MgLiRbPo2 (I-4m2) by ML-HSE06 -> predicted band gap 2.11 eV